Surrogate-model predictions

ML-estimated HSE06 predicts that La on Hf's site next to interstitial Be in ferroelectric orthorhombic HfO2 (remark: shallow levels aren't counted) has a transition level for -1/-3 relative to the VBM of 5.53 eV.